Within ML-r²SCAN, Pt4YCa2Sb3 (space group P-4m2) is found to have an electronic DOS at the Fermi energy of 0.489 per eV per atom.
Within ML-r²SCAN, Nb2AuNi (space group Fm-3m) is found to have an absolute value of the spin polarization at EF of 4.0 %.
MgP2 (space group I4122) was studied in ML-r²SCAN, where its absolute infrared intensity of the most intense band equals 219 km/mol.
A holmium atom occupying a germanium lattice site in germanium(II) telluride (GeTe) (space group R3m) (defect formation energy minimized over growth conditions) was studied in ML-r2SCAN+rVV10 with HSE06 band edges (remark: further charges may be stable), where its charge-state -1 formation energy (EF at the VB maximum) equals 2.30 eV.